# Estimates from a network trained on simulations

[ML-r²SCAN] NaMg4Fe2H13 [P63/mmc]: electron mass (in the ab plane) = 1.11 m_e
[ML-r²SCAN] LiK4Mn2H13 [P63/mmc]: electron mass (in the ab plane) = 3.2 m_e
[ML-r²SCAN] Cu2BiNaF8 [I422, No. 97]: electron mass (in the ab plane) = 21.5 m_e
[ML-r2SCAN+U] RbTl2UCl6 [R3]: electron mass (in the ab plane) = 2.18 m_e